Task: estimate the ML-r2SCAN+rVV10 result for K₂PdSe₂ [Immm, No. 71].
Answer: predicted band gap 1.00 eV

Task: estimate the ML-r2SCAN result for PuCdSb₂ [P4/mmm, No. 123].
Answer: predicted band gap 0.00 eV

Task: estimate the ML-r2SCAN+U result for HNi₂F₆ [Fd3̄m, No. 227].
Answer: predicted band gap 0.00 eV

Q: What does ML-r2SCAN+U give for Fe7RuO12 [P1]?
A: The predicted band gap is 0.49 eV.

Q: What does ML-r2SCAN+rVV10 give for HfOBr₂ [Immm, No. 71]?
A: The predicted band gap is 2.91 eV.

Task: estimate the ML-r2SCAN result for LaMg₄Ni₂ [I4/mmm, No. 139].
Answer: predicted band gap 0.00 eV

Q: What does ML-r2SCAN+rVV10 give for Zr₂TeN₂ [P4₃2₁2, No. 96]?
A: The predicted band gap is 0.98 eV.

Task: estimate the ML-r2SCAN+rVV10 result for Ag₂HgGeTe₃Se [Imma, No. 74].
Answer: predicted band gap 0.00 eV

Task: estimate the ML-TASK result for Mg₂CdSe₃ [Cmc2₁, No. 36].
Answer: predicted band gap 3.80 eV

Q: What does ML-r2SCAN give for Ca₆TaO₈ [Fm3̄m, No. 225]?
A: The predicted band gap is 0.00 eV.

Q: What does ML-r2SCAN give for Sn₃Nb₄O₁₄ [P2₁/c, No. 14]?
A: The predicted band gap is 1.84 eV.

Q: What does ML-r2SCAN give for TiNiAsP2Pd [P2/m]?
A: The predicted band gap is 0.00 eV.

Q: What does ML-r2SCAN+rVV10 give for GaAl₂As₃ [Cmc2₁, No. 36]?
A: The predicted band gap is 1.82 eV.

Q: What does ML-r2SCAN give for ordered Zr₀.₂Ti₀.₈ [I4/m, No. 87]?
A: The predicted band gap is 0.00 eV.

Task: estimate the ML-r2SCAN result for Li₃Zr₄F₁₉ [P1̄, No. 2].
Answer: predicted band gap 6.53 eV

Task: estimate the ML-r2SCAN result for Hf7O13 [P-1].
Answer: predicted band gap 1.30 eV

Q: What does ML-r2SCAN give for NaAsP₂O₈ [C2/m, No. 12]?
A: The predicted band gap is 3.45 eV.

Q: What does ML-r2SCAN give for Rb₂AgPdF₆ [Fm3̄m, No. 225]?
A: The predicted band gap is 0.00 eV.

Q: What does ML-r2SCAN+rVV10 give for CaV₇H₄ICl₇ [Cm, No. 8]?
A: The predicted band gap is 0.52 eV.

Task: estimate the ML-r2SCAN result for Rb₂SrSe₂O₆ [C2/m, No. 12].
Answer: predicted band gap 4.60 eV

Task: estimate the ML-r2SCAN result for HfZnCo₃Ni₃Rh₄ [R3m, No. 160].
Answer: predicted band gap 0.00 eV

Q: What does ML-r2SCAN+rVV10 give for Sc₆ZnTe₂ [P6̄2m, No. 189]?
A: The predicted band gap is 0.00 eV.

Task: estimate the ML-r2SCAN result for CuInGe [P4/nmm, No. 129].
Answer: predicted band gap 0.00 eV

Task: estimate the ML-r2SCAN+rVV10 result for Si₂H₂Cl₂Cu₂N₃ [Pnna, No. 52].
Answer: predicted band gap 0.31 eV